Approximate values from a learned model for real and hypothetical materials (not simulated directly)

According to ML-r2SCAN meta-GGA, monoclinic Ba2IrPtSi2 (space group P21) has a plasma frequency of 2.48 eV.

According to ML-r2SCAN meta-GGA, tetragonal ZrRu9Sb2 (space group P4/mmm) has a plasma frequency of 3.97 eV.

At the ML-r2SCAN meta-GGA level, orthorhombic Y2PSe (space group Pnna) shows a plasma frequency of 4.02 eV.

According to ML-r2SCAN meta-GGA, monoclinic Sr2InGa2 (space group C2/m) has a plasma frequency of 2.62 eV.